ML estimates for materials that may not exist.

amorphous Si94Sc6 oxynitride with 35% N by ML-HSE06 (remark: a learned potential made the glass) → predicted gap with tail states 4.31 eV